# Values estimated by a neural network for possibly hypothetical materials (not simulated directly)

Q: What does an ML model of a learned potential give for amorphous Al60Mg21La17Si2 oxide?
A: The mass density ρm is 3.7 g/cm^3.

Task: estimate the ML model of a learned potential result for Sb12Ge4S70Te14 glass.
Answer: mass density ρm 3.4 g/cm^3

Q: What does an ML model of a learned potential give for 47.5Y2O3–19.2La2O3–33.3SiO2 glass (mol%)?
A: The mass density ρm is 5.0 g/cm^3.

Task: estimate the ML model of a learned potential result for Si0.55Sr0.25Y0.2O0.967N0.455 glass.
Answer: mass density ρm 3.7 g/cm^3

Task: estimate the ML model of a learned potential result for 26.5Al2O3–52.9SrO–20.6Y2O3 glass (mol%).
Answer: mass density ρm 4.1 g/cm^3

Task: estimate the ML model of a learned potential result for Ge32Ga7As5Se34Te22 glass.
Answer: mass density ρm 4.8 g/cm^3

Q: What does an ML model of a learned potential give for Si0.75Y0.14Sc0.11O1.483N0.262 glass?
A: The mass density ρm is 2.9 g/cm^3.

Task: estimate the ML model of a learned potential result for a-SiAlON (25.8 at.% Si, 11.6 at.% Al, 50.1 at.% O and 12.5 at.% N).
Answer: mass density ρm 2.6 g/cm^3